A fitted model's guesses for real and hypothetical materials (not calculations):

With ML-r2SCAN+rVV10, we obtain for ScNa3Ge2Br14 [Ima2, no. 46] a hole mass of 3.9 m_e.
With ML-r²SCAN, we obtain for IrZnCa2O6 [R3, no. 146] a formation energy of -1.98 eV/atom.
Calculations on ordered Cd3.5Hg1.5P9 [Fdd2, no. 43] (at 300 K) with ML-r²SCAN yield an isotopically pure lattice thermal conductivity of 0.96 W/(m K).
With ML-r2SCAN+rVV10, we obtain for AuGdS2Br2 [P-3, no. 147] an electron effective mass of 1.47 m_e.
Calculations on Li2GeN2 [P21/c, no. 14] with ML-r2SCAN+rVV10 yield a shear modulus of 64 GPa.
Calculations on InAs/In0.125Ga0.875As0.3125Sb0.6875 on a (110) InP substrate with ML-HSE06 with spin–orbit coupling (remark: this method failed a lab check) yield a hole barrier from the first layer into the second of -0.46 eV.
Calculations on TiH2 on top of GaN(10-10) with ML-r2SCAN with HSE06 band edges (remark: this method failed a lab check) yield an electron barrier of 0.60 eV.
With ML-r²SCAN, we obtain for Zr6O [P2221, no. 17] a shear modulus of 53 GPa.